{"formula": "TiY on top of a-Al2O3, with 4.5 interfacial O atoms per nm²", "xc": "ML-r²SCAN", "remark": "a learned potential made the glass; this method failed a lab check", "effective metal work function [eV]": 3.24}
{"formula": "crystalline Al3Hf on top of a-HfO2, with 7 interfacial O atoms per nm²", "xc": "ML-r²SCAN", "remark": "a learned potential made the glass; this method failed a lab check", "effective metal work function [eV]": 3.45}
{"formula": "crystalline Ni3Al on top of a-Al2O3", "xc": "ML-r²SCAN", "remark": "a learned potential made the glass; this method failed a lab check", "effective metal work function [eV]": 4.62}
{"formula": "crystalline Tc3TaC4 on top of a-HfO2, with 2 interfacial O atoms per nm²", "xc": "ML-r²SCAN", "remark": "a learned potential made the glass; this method failed a lab check", "effective metal work function [eV]": 4.74}
{"formula": "crystalline Ti3MoN4 on top of a-HfO2", "xc": "ML-r²SCAN", "remark": "a learned potential made the glass; this method failed a lab check", "effective metal work function [eV]": 3.76}
{"formula": "crystalline Pt3Mo on top of a-HfO2", "xc": "ML-r²SCAN", "remark": "a learned potential made the glass; this method failed a lab check", "effective metal work function [eV]": 4.87}
{"formula": "WSi3 on top of a-HfSiO4, with 4.5 interfacial O atoms per nm²", "xc": "ML-r²SCAN", "remark": "a learned potential made the glass; this method failed a lab check", "effective metal work function [eV]": 4.44}
{"formula": "crystalline Pd on top of a-HfSiO4, with 2 interfacial O atoms per nm²", "xc": "ML-r²SCAN", "remark": "a learned potential made the glass; this method failed a lab check", "effective metal work function [eV]": 5.89}